Q: What does ML-r2SCAN give for the (112) surface of TmFePt6 in P4/mmm?
A: The surface energy is 1.8 J/m².

Q: What does ML-PBEsol give for the (10-1) CuSnW2 surface in P21/m?
A: The surface energy is 1.2 J/m².

Q: What does ML-r2SCAN give for the (012) CuPdSe2 surface in Pnnm?
A: The surface energy is 0.5 J/m².

Q: What does ML-r2SCAN give for the (10-10) surface of Sr3AlN3 in P63/m?
A: The surface energy is 0.8 J/m².

Task: estimate the ML-r2SCAN result for the (101) NiTaV surface in I4mm.
Answer: surface energy 2.9 J/m²

Q: What does ML-r²SCAN+rVV10 give for the (011) AlC3NH8Cl2 surface in P-1?
A: The surface energy is 0.1 J/m².

Q: What does ML-r²SCAN+rVV10 give for the (11-23) BeLiSb surface in R3m?
A: The surface energy is 0.8 J/m².

Task: estimate the ML-r2SCAN result for the (210) BaH8Mg2Os surface in P42/mmc.
Answer: surface energy 0.6 J/m²